Estimated by a model fitted to DFT

With ML-predicted HSE06, we obtain for mobile interstitial Ga with charge -1 in ZrO2 (P42/nmc) (tetragonal) a migration barrier of 1.22 eV. Calculations on Cu_Ga with a neighbouring V_Ga [-4] in GaN (P63mc) (wurtzite) with estimated r2SCAN yield a migration energy of 2.04 eV. Calculations on F_S + V_S complex [+1] in ZnS (F-43m) (zinc-blende) with ML-predicted r2SCAN yield a hopping barrier for long-range diffusion of 2.49 eV. With ML-estimated HSE06, we obtain for the Be interstitial in the +2 charge state in fluorite CaF2 a kinetic barrier to long-range diffusion of 0.94 eV. Calculations on Sb interstitial carrying total charge 0 in θ-Al2O3 with surrogate HSE06 yield a migration barrier of 0.29 eV. Calculations on Mo migration by the vacancy mechanism in SiC (F-43m) (3C, on C's site, paired with a vacancy of C, charge 0) with ML-r2SCAN yield a kinetic barrier to long-range diffusion of 4.78 eV. With ML-predicted r2SCAN, we obtain for P-site Cl with an adjacent P vacancy carrying total charge -1 in InP (F-43m) (zinc-blende) a migration barrier of 2.28 eV. Calculations on Au_int [+1] in HfO2 (monoclinic) with ML-HSE06 yield a migration barrier of 2.41 eV. With estimated r2SCAN, we obtain for the Cr_Co–V_Co complex in CoSi2 (fluorite-type) an energy barrier for diffusion (excluding formation) of 2.57 eV. Calculations on vacancy-mediated sodium diffusion in Si (Fd-3m) (diamond-cubic, on Si's site, paired with a vacancy of Si, charge -2) with ML-predicted r2SCAN yield an activation energy for migration of 2.41 eV.